| compound | functional | remark | result |
|---|---|---|---|
| In0.25Al0.75As/In0.125Al0.8125Ga0.0625As0.5Sb0.5 on AlP0.3125Sb0.6875(001) | ML-HSE06+SOC | this method failed a lab check | barrier height for holes going from In₀.₂₅Al₀.₇₅As to In₀.₁₂₅Al₀.₈₁₂₅Ga₀.₀₆₂₅As₀.₅Sb₀.₅ -0.3 eV |
| ZnSe/In₀.₆₂₅Al₀.₂₅Ga₀.₁₂₅P, (001) orientation, at the in-plane lattice constant of GaP | ML-HSE06+SOC | this method failed a lab check | barrier height for holes going from ZnSe to In₀.₆₂₅Al₀.₂₅Ga₀.₁₂₅P -0.3 eV |
| In₀.₂₅Ga₀.₇₅As₀.₀₆₂₅Sb₀.₉₃₇₅/InAs, (001) orientation, at the in-plane lattice constant of InAs | ML-HSE06+SOC | this method failed a lab check | barrier height for holes going from In₀.₂₅Ga₀.₇₅As₀.₀₆₂₅Sb₀.₉₃₇₅ to InAs 0.7 eV |
| Si₀.₉₆₈₇₅Sn₀.₀₃₁₂₅/Si₀.₆₈₇₅Ge₀.₃₁₂₅, (001) orientation, at the in-plane lattice constant of Si₀.₇₅Ge₀.₂₅ | ML-HSE06+SOC | this method failed a lab check | barrier height for holes going from Si₀.₉₆₈₇₅Sn₀.₀₃₁₂₅ to Si₀.₆₈₇₅Ge₀.₃₁₂₅ -0.2 eV |
| Si₀.₁₅₆₂₅Ge₀.₈₄₃₇₅/Si₀.₈₇₅Ge₀.₁₂₅, (001) orientation, at the in-plane lattice constant of Si | ML-HSE06+SOC | this method failed a lab check | barrier height for holes going from Si₀.₁₅₆₂₅Ge₀.₈₄₃₇₅ to Si₀.₈₇₅Ge₀.₁₂₅ 0.8 eV |
| In₀.₂₅Ga₀.₇₅As₀.₂₅P₀.₇₅/Hg₀.₂₅Zn₀.₇₅S₀.₁₂₅Se₀.₈₇₅, (001) orientation, at the in-plane lattice constant of GaAs | ML-HSE06+SOC | this method failed a lab check | barrier height for holes going from In₀.₂₅Ga₀.₇₅As₀.₂₅P₀.₇₅ to Hg₀.₂₅Zn₀.₇₅S₀.₁₂₅Se₀.₈₇₅ 0.3 eV |
| Si₀.₅Ge₀.₅/Si₀.₁₂₅Ge₀.₈₇₅, (110) orientation, at the in-plane lattice constant of Ge | ML-HSE06+SOC | this method failed a lab check | barrier height for holes going from Si₀.₅Ge₀.₅ to Si₀.₁₂₅Ge₀.₈₇₅ -0.2 eV |
| In₀.₅Ga₀.₅As₀.₀₆₂₅Sb₀.₉₃₇₅/In₀.₆₂₅Ga₀.₃₇₅As, (001) orientation, at the in-plane lattice constant of InP | ML-HSE06+SOC | this method failed a lab check | barrier height for holes going from In₀.₅Ga₀.₅As₀.₀₆₂₅Sb₀.₉₃₇₅ to In₀.₆₂₅Ga₀.₃₇₅As 1.0 eV |
| InAs/In₀.₄₃₇₅Al₀.₃₇₅Ga₀.₁₈₇₅As, (110) orientation, at the in-plane lattice constant of GaSb | ML-HSE06+SOC | this method failed a lab check | barrier height for holes going from InAs to In₀.₄₃₇₅Al₀.₃₇₅Ga₀.₁₈₇₅As 0.0 eV |
| In0.375Ga0.625As/GaAs0.4375Sb0.5625 on InP(001) | ML-HSE06+SOC | this method failed a lab check | barrier height for holes going from In₀.₃₇₅Ga₀.₆₂₅As to GaAs₀.₄₃₇₅Sb₀.₅₆₂₅ -0.4 eV |
| ZnS0.0625Se0.875Te0.0625/Al0.0625Ga0.9375As0.1875Sb0.8125 on AlAs(110) | ML-HSE06+SOC | this method failed a lab check | barrier height for holes going from ZnS₀.₀₆₂₅Se₀.₈₇₅Te₀.₀₆₂₅ to Al₀.₀₆₂₅Ga₀.₉₃₇₅As₀.₁₈₇₅Sb₀.₈₁₂₅ -1.8 eV |
| In₀.₀₆₂₅Ga₀.₉₃₇₅P₀.₇₅Sb₀.₂₅/In₀.₈₁₂₅Al₀.₁₈₇₅P, (001) orientation, at the in-plane lattice constant of GaSb | ML-HSE06+SOC | this method failed a lab check | barrier height for holes going from In₀.₀₆₂₅Ga₀.₉₃₇₅P₀.₇₅Sb₀.₂₅ to In₀.₈₁₂₅Al₀.₁₈₇₅P 0.6 eV |
| Al0.625Ga0.375As0.75Sb0.25/AlAs0.25P0.75 on InP(001) | ML-HSE06+SOC | this method failed a lab check | barrier height for holes going from Al₀.₆₂₅Ga₀.₃₇₅As₀.₇₅Sb₀.₂₅ to AlAs₀.₂₅P₀.₇₅ 0.6 eV |
| Al₀.₆₂₅Ga₀.₃₇₅As₀.₀₆₂₅Sb₀.₉₃₇₅/Hg₀.₀₆₂₅Mg₀.₉₃₇₅Se, (001) orientation, at the in-plane lattice constant of InAs | ML-HSE06+SOC | this method failed a lab check | barrier height for holes going from Al₀.₆₂₅Ga₀.₃₇₅As₀.₀₆₂₅Sb₀.₉₃₇₅ to Hg₀.₀₆₂₅Mg₀.₉₃₇₅Se 1.9 eV |
| Zn₀.₇₅Mg₀.₂₅Te/Al₀.₁₈₇₅Ga₀.₈₁₂₅Sb, (001) orientation, at the in-plane lattice constant of GaSb | ML-HSE06+SOC | this method failed a lab check | barrier height for holes going from Zn₀.₇₅Mg₀.₂₅Te to Al₀.₁₈₇₅Ga₀.₈₁₂₅Sb -0.8 eV |
| In₀.₁₈₇₅Al₀.₈₁₂₅N/GaN, (0001) orientation, at the in-plane lattice constant of Al₀.₂₅Ga₀.₇₅N | ML-HSE06+SOC | this method failed a lab check | barrier height for holes going from In₀.₁₈₇₅Al₀.₈₁₂₅N to GaN -0.3 eV |
| CdSe₀.₈₇₅Te₀.₁₂₅/In₀.₁₈₇₅Ga₀.₈₁₂₅Sb, (001) orientation, at the in-plane lattice constant of AlAs₀.₁₂₅Sb₀.₈₇₅ | ML-HSE06+SOC | this method failed a lab check | barrier height for holes going from CdSe₀.₈₇₅Te₀.₁₂₅ to In₀.₁₈₇₅Ga₀.₈₁₂₅Sb -1.3 eV |
| In₀.₂₅Ga₀.₇₅As₀.₃₇₅P₀.₆₂₅/AlAs₀.₅₆₂₅Sb₀.₄₃₇₅, (001) orientation, at the in-plane lattice constant of InP | ML-HSE06+SOC | this method failed a lab check | barrier height for holes going from In₀.₂₅Ga₀.₇₅As₀.₃₇₅P₀.₆₂₅ to AlAs₀.₅₆₂₅Sb₀.₄₃₇₅ 0.0 eV |
| AlP₀.₆₈₇₅Sb₀.₃₁₂₅/Al₀.₈₁₂₅Ga₀.₁₈₇₅As₀.₅₆₂₅P₀.₄₃₇₅, (110) orientation, at the in-plane lattice constant of Ge | ML-HSE06+SOC | this method failed a lab check | barrier height for holes going from AlP₀.₆₈₇₅Sb₀.₃₁₂₅ to Al₀.₈₁₂₅Ga₀.₁₈₇₅As₀.₅₆₂₅P₀.₄₃₇₅ 0.4 eV |
| In₀.₄₃₇₅Al₀.₂₅Ga₀.₃₁₂₅As₀.₄₃₇₅Sb₀.₅₆₂₅/MgS₀.₂₅Se₀.₅₆₂₅Te₀.₁₈₇₅, (001) orientation, at the in-plane lattice constant of InP | ML-HSE06+SOC | this method failed a lab check | barrier height for holes going from In₀.₄₃₇₅Al₀.₂₅Ga₀.₃₁₂₅As₀.₄₃₇₅Sb₀.₅₆₂₅ to MgS₀.₂₅Se₀.₅₆₂₅Te₀.₁₈₇₅ 1.9 eV |
| Hg0.375Mg0.625Se/InAs on GaSb(001) | ML-HSE06+SOC | this method failed a lab check | barrier height for holes going from Hg₀.₃₇₅Mg₀.₆₂₅Se to InAs -0.9 eV |
| Si₀.₈₇₅Sn₀.₁₂₅/Al₀.₇₅Ga₀.₂₅As, (110) orientation, at the in-plane lattice constant of Ge | ML-HSE06+SOC | this method failed a lab check | barrier height for holes going from Si₀.₈₇₅Sn₀.₁₂₅ to Al₀.₇₅Ga₀.₂₅As 0.6 eV |
| InAs₀.₈₇₅Sb₀.₁₂₅/GaSb, (110) orientation, at the in-plane lattice constant of InAs | ML-HSE06+SOC | this method failed a lab check | barrier height for holes going from InAs₀.₈₇₅Sb₀.₁₂₅ to GaSb -0.4 eV |
| GaAs/In₀.₂₅Ga₀.₇₅As₀.₁₂₅P₀.₈₇₅, (110) orientation, at the in-plane lattice constant of Ge | ML-HSE06+SOC | this method failed a lab check | barrier height for holes going from GaAs to In₀.₂₅Ga₀.₇₅As₀.₁₂₅P₀.₈₇₅ 0.3 eV |